Estimates for ideal, clean interfaces

Crystal, Functional, Remark, Interfacial work of separation [J/m²]
Au(001) on La-ended La2SiO5(010) (X1 oxyorthosilicate structure), ML-r2SCAN+rVV10, this method failed a lab check: a work of adhesion's change between two substrates, 0.8
cubic InP(110) with a bcc Cr(110) overlayer, ML-r2SCAN+rVV10, this method failed a lab check: work of separation, 2.5